Please note that all values here are machine-learned estimates of the indicated method's results, not actual calculations or measurements. Some random noise has been added.

The vacancy-dopant cluster binding energy (amount by which the neutral cluster lies below all its isolated neutral parts) for a vacancy with one P and one Sb on neighbouring lattice sites in germanium, according to estimated HSE06, is 2.9 eV.
Result for an interstitial Nb atom immediately neighbouring H occupying one Ge site in Ge (Fd-3m), estimated HSE06 level, binding energy (energy released when two neutral defects form a neutral pair): 2.0 eV.
We report the estimated HSE06 sequential binding energy (energy with which the preformed neutral cluster holds one further neutral interstitial) for the N_i defect attached to the Sn4V complex in silicon as 2.3 eV.
Modelling an interstitial Fe atom with the As-on-Ge substitution as its nearest neighbour in SiGe (F-43m) with estimated HSE06, one finds that the pair dissociation energy (energy needed to split the neutral pair into isolated neutral defects) is 0.2 eV.
The value we adopt for the estimated HSE06 total vacancy-dopant binding energy of a dopant-vacancy complex of composition Al4V in silicon (remark: all defects neutral) is 4.8 eV.
Within estimated HSE06, the binding energy (neutral pair relative to its separate neutral parts, positive if bound) for the nearest-neighbour pair of the O interstitial and a substitutional Mn atom in Ge comes to 1.1 eV.
Modelling the 1NN complex of the O-on-Si substitution with O occupying one Si site in SiGe, ordered as zinc blende (the real alloy is random) with estimated HSE06, one finds that the pair binding energy (neutral charge states, negative if unbound) is 0.9 eV.
With estimated HSE06, the neutral-interstitial binding energy for Si (Fd-3m) containing Cl at an interstitial site attached to a vacancy decorated with two Sn on adjacent substitutional sites is 2.9 eV.
The estimated HSE06 pair binding energy (energy of the isolated neutral defects minus that of the neutral pair) for the first-neighbour pair formed by O at a site normally held by Ge and substitutional Ca on the Ge site in SiGe, ordered as zinc blende (the real alloy is random) is 3.3 eV.
The total neutral-cluster binding energy for a dopant-vacancy complex of composition C2SbV in Si, according to estimated HSE06, is about 2.74 eV.
When Zr on the Si sublattice next to Ta substituting for Ge in SiGe, ordered as zinc blende (the real alloy is random) is treated with estimated HSE06, the pair dissociation energy (energy needed to split the neutral pair into isolated neutral defects) is 2.4 eV.
